Predictions of a model fitted to DFT for materials that may not exist:

When Al2Te2O7 (C2/c) is calculated with ML-r²SCAN, the Debye temperature of the mean phonon frequency is 790 K.
We ran ML-r²SCAN on SnSrNa₂GeO₆ (Pnma) and found that its Debye temperature of the mean phonon frequency is 623 K.
We ran ML-r²SCAN+rVV10 on PbAl2Te4 (P4/nbm) and found that its Debye temperature of the mean phonon frequency is 267 K.
We ran ML-r²SCAN+rVV10 on BiTlOBr₄ (C2) and found that its Debye temperature of the mean phonon frequency is 256 K.